monoclinic CsRbReS4 (P21/m, #11) by ML-r²SCAN+rVV10 => lowest bare plasma energy over all polarisations 0.5 eV
orthorhombic Pr3Pt2Sn3 (Cmcm, #63) by ML-r²SCAN => lowest bare plasma energy over all polarisations 2.0 eV
orthorhombic Pt3Mg5 (Cmmm, #65) by ML-r²SCAN => lowest bare plasma energy over all polarisations 5.0 eV
tetragonal ZrAl2Ga2Ge2 (I4/mmm, #139) by ML-r²SCAN => lowest bare plasma energy over all polarisations 5.0 eV
hexagonal Hf4TaC2Bi (P-6m2, #187) by ML-r²SCAN => lowest bare plasma energy over all polarisations 2.4 eV
cubic TiWRe2 (Fm-3m, #225) by ML-r²SCAN => lowest bare plasma energy over all polarisations 4.0 eV
orthorhombic V12CoGe3 (Pmmm, #47) by ML-r²SCAN => lowest bare plasma energy over all polarisations 2.1 eV
hexagonal Y6PdAu2 (P-62m, #189) by ML-r²SCAN => lowest bare plasma energy over all polarisations 1.6 eV
monoclinic VPt2P3 (P21/m, #11) by ML-r²SCAN+rVV10 => lowest bare plasma energy over all polarisations 2.1 eV
hexagonal Nb5V2Ga5Si2 (P63/mmc, #194) by ML-r²SCAN => lowest bare plasma energy over all polarisations 2.2 eV
monoclinic CuNb5 (P21/m, #11) by ML-r²SCAN => lowest bare plasma energy over all polarisations 4.2 eV
tetragonal TiVGa6 (P4/mmm, #123) by ML-r²SCAN => lowest bare plasma energy over all polarisations 2.8 eV
Ba2RhIn3Si4 (P-4m2) by ML-r²SCAN => lowest bare plasma energy over all polarisations 1.8 eV
monoclinic Ra4Sr2ScBi3O14 (C2/m, #12) by ML-r²SCAN => lowest bare plasma energy over all polarisations 0.8 eV
orthorhombic Pd6AgGe5 (Immm, #71) by ML-r²SCAN => lowest bare plasma energy over all polarisations 4.4 eV
orthorhombic Al5AgMg2 (Pmma, #51) by ML-r²SCAN => lowest bare plasma energy over all polarisations 6.0 eV